compound	space group	system	theory	remark	result
hexagonal Ca	No. 194	La in dilute solid solution	ML-r2SCAN	-	heat of solution from its element 0.50 eV
VB2	P6/mmm	-	ML-r2SCAN	-	phonon-limited resistivity at 300 K 8.6 μΩ cm
interface of PbZr0.25Ge0.75O3 with barium titanate, coherently strained to (001)-oriented LaAl0.75Ga0.25O3	-	-	an ML model of a dielectric-dependent hybrid + spin-orbit coupling	this method failed a lab check	hole barrier from the first layer into the second 0.58 eV
SrLa2Si3O10	P-1	La on Sr's site	ML-DD-RSH-CAM	further charges may be stable	transition level above valence band (+1/0) 7.25 eV
amorphous P22Si6Se50Te22	-	-	an ML model of a learned potential	-	density 4.18 g/cm³
R-3 La4Ti3O12(10-14) on I-42d CuInSe2(101), fit 2	-	-	ML-r²SCAN+rVV10 with HSE06 band edges	-	valence offset (film less substrate) -2.34 eV
orthorhombic ThV4O12	No. 60	-	ML-HSE06	-	electronic permittivity 3.51
trigonal Pr4Ga2Ge4Pb2S19	No. 143	-	ML-r2SCAN	-	electronic permittivity by r2SCAN 6.76
rhombohedral CaCr2P2O7	No. 155	-	ML-r2SCAN	-	electronic permittivity 3.25
gallium nitride channel with an a-Y0.7Al0.3O1.09N0.27 dielectric	-	-	ML-r²SCAN with hybrid band edges	a learned potential made the glass; this method failed a lab check	electron barrier 1.36 eV
hexagonal AuSc2Ga6	No. 191	-	ML-r2SCAN	-	bulk modulus 92 GPa
HfMo2 on AlGaAs2(110)	-	-	ML-r²SCAN with HSE06 band edges	this method failed a lab check	electron barrier 0.68 eV
HInO2	P-1	-	ML-r²SCAN+U	-	hole mass 3.6 m_e
tetragonal ordered Hf0.25Zr0.75O2	No. 121	sodium at an interstitial site	an ML model of the study of a defect (r²SCAN, against HSE06's band edges)	further charges may be stable	defect's formation energy in mid-gap, under the growth that favours it 1.49 eV
cubic Tl2NiF6	No. 216	-	ML-r2SCAN	without LO-TO splitting	highest zone-center phonon frequency 494 cm-1
ruthenium containing dissolved calcium at 800 kelvin	-	-	ML-r2SCAN	-	free energy of segregation to grain boundaries -1.12 eV